ML estimates for real and hypothetical materials:

intermetallic ThHf2Fe9 (R-3m) by ML-r²SCAN => atomic volume 14.7 Å3/atom
Zr2Mo3N6 (P63/mcm) by ML-r2SCAN+rVV10 => atomic volume 11.4 Å3/atom
CaTaH5 (calcium tantalum hydride) (Pnnm) by ML-r²SCAN => atomic volume 9.07 Å3/atom
intermetallic La2Ni3Fe (R-3m) by ML-r²SCAN => atomic volume 16.7 Å3/atom
Ca4ScN3 (R-3m) by ML-r²SCAN => atomic volume 20.7 Å3/atom
K5Mg2H18N9 (P-1) by ML-r²SCAN => atomic volume 11.5 Å3/atom
TaYHf3N5 (tantalum yttrium hafnium nitride) (R3m) by ML-r²SCAN => atomic volume 11.9 Å3/atom
Rb6Si2OS6 (Fmm2) by ML-r²SCAN => atomic volume 29.2 Å3/atom